Throughout this document, values are a machine-learned model's estimates of what the named functional would produce, not calculations or measurements. Some random noise has been added.

At the surrogate HSE level, the association energy (positive means attraction) for neutral pair from neutral constituents for a defect pair of a Cd substitutional on Ga and an Al substitutional on Ga in GaSb is about 0.8 eV.
Our surrogate HSE estimate of the complex binding energy (isolated defects minus complex) for neutral pair from neutral constituents for a F–La defect pair (F(O)–La(Zn)) in ZnO (zinc monoxide) is about 0.7 eV.
Within surrogate HSE, the E$_b$ (neutral defects, > 0 is attractive) for interstitial Au next to interstitial Ti in wurtzite AlN (P63mc) comes to 2.40 eV.
The dopant segregation energy (positive if the dopant prefers the semiconductor interior to every interface site) for silver at an interstitial site at the boundary between Si(001) and a film of Nb$_{3}$Ge (remark: an idealized interface), according to surrogate r²SCAN, is -2.39 eV.
Property: segregation energy (dopant energy at the best interface site minus that inside the semiconductor); system: the Lu$_{3}$Si$_{5}$ (AlB2 type with ordered vacancies)/Ge(110) heterointerface hosting one silver atom in an interstitial position (remark: an idealized interface); surrogate r²SCAN value: -2.3 eV.
